Machine-learning estimates, not calculations

ML-predicted HSE06 gives a complex of one C atom in an interstitial position and substitutional Ta on the Hf site at nearest-neighbour separation in monoclinic HfO2 a neutral binding energy of 1.69 eV.

surrogate HSE06 predicts that Ti on the Si site paired with a Si vacancy in the -1 charge state in SiC (4H) has a kinetic barrier to long-range diffusion of 4.2 eV.